Estimates, from a fitted model

compound | ML-estimated thermal conductivity λ [W/(m K)]
K2Hg2Te3, 0.42
ErPO, 4.1
La15YO24, 2.8
Cs3ErTa2O8 (P-3m1), 1.2
Rb2GdAl2ClO5, 1.8
SbAs2, 6.1
MnHo2O4, 3.7
Mg0.6Ba0.4SiN2Yb0.02O0.03, 6.0